Values estimated by a neural network for possibly hypothetical materials (not simulated directly):

We ran ML-r²SCAN+rVV10 and r²SCAN on Sc2ZnSe4 (space group Fd-3m) and found that its Fröhlich coupling constant α for holes is 1.0.
We ran ML-r2SCAN on IrPd4Pt4 (space group I4/mmm) and found that its interband imaginary permittivity ε″ at 0.5 eV is 148.
When Y<sub>5</sub>PdAu<sub>4</sub> (space group P4/mmm, No. 123) is calculated with ML-r2SCAN, the second-order elastic constant C<sub>66</sub> is 35 GPa.
When MgLi<sub>5</sub>Al<sub>4</sub> (space group P4/mmm, No. 123) is calculated with ML-r2SCAN, the position of the reflectivity dip is 658 nm.
We ran ML-r2SCAN on LaRu<sub>4</sub>Si<sub>3</sub> (space group P4/mmm, No. 123) and found that its mean sound velocity v<sub>m</sub> is 3.5 km s⁻¹.
We ran ML-r2SCAN on La<sub>3</sub>Zr<sub>4</sub>S<sub>8</sub> (space group C2/m, No. 12) and found that its small-sphere absorption in water over the 700–1350 nm range is 9 μm²/μm³.
When Ru<sub>8</sub>Zn (space group P4/n, No. 85) is calculated with ML-r²SCAN+rVV10, the saturation magnetic polarisation J<sub>s</sub> is 0.03 T.
We ran ML-r2SCAN on CaSc2Au3 (space group P4/mmm) and found that its lowest principal unscreened plasma frequency is 3.7 eV.
When Zr<sub>2</sub>TiAs<sub>3</sub>P (space group C2, No. 5) is calculated with ML-r2SCAN, the ρ<sub>calc</sub> is 6.0 g cm⁻³.
We ran ML-HSE06 on Sr<sub>2</sub>BiGa<sub>3</sub>O<sub>8</sub> (space group R3m, No. 160) and found that its electronic polarizability volume is 23 Å³ per formula unit.
When the In<sub>0.125</sub>Al<sub>0.75</sub>Ga<sub>0.125</sub>Sb–Al<sub>x</sub>Ga<sub>1−x</sub>Sb (x = 0.9375) heterointerface on a (001) AlSb substrate is calculated with ML-HSE06+SOC, the predicted E<sub>g</sub>(Al<sub>0.9375</sub>Ga<sub>0.0625</sub>Sb) is 1.5 eV.
We ran ML-r²SCAN+rVV10 on Ti<sub>2</sub>Ta<sub>3</sub>Ge<sub>4</sub> (space group P2<sub>1</sub>/c, No. 14) and found that its density of states at the Fermi energy is 0.39 per eV per atom.